Estimates for ideal, clean interfaces

{"compound": "Pnnm OsP2(010) on Fd-3m ZnGa2O4(111)", "method": "estimated r²SCAN+rVV10", "interfacial work of separation [J/m²]": 1.89}
{"compound": "Co2MnGe (100)/copper dialuminide (101) interface", "method": "estimated r²SCAN+rVV10", "interfacial work of separation [J/m²]": 4.13}